Surrogate-model predictions

| Compound | Symmetry | Case | Theory | Result |
|---|---|---|---|---|
| ceria (CeO₂) | Fm3̄m, cubic | Ti on the Ce site adjacent to F on the O site | ML-predicted HSE06 | binding energy E_b for F_{O}⁺¹ + Ti_{Ce}⁺¹ → (F_{O}-Ti_{Ce})⁺² (energy released on pairing) 0.23 eV |
| C | Fd3̄m, cubic | Co at an interstitial site adjacent to Be at an interstitial site | surrogate HSE06 | binding energy E_b for Beᵢ⁰ + Coᵢ⁻¹ → (Beᵢ-Coᵢ)⁻¹ (energy released on pairing) 1.44 eV |
| WS2 | P63/mmc | Cr migration by the interstitial mechanism, bulk 2H, charge 0 | ML-estimated r2SCAN | migration barrier 0.95 eV |
| α-GaN | - | Se on the N site adjacent to O on the N site | estimated HSE06 | binding energy E_b for O_{N}⁺¹ + Se_{N}⁺¹ → (O_{N}-Se_{N})⁺² (energy released on pairing) -0.39 eV |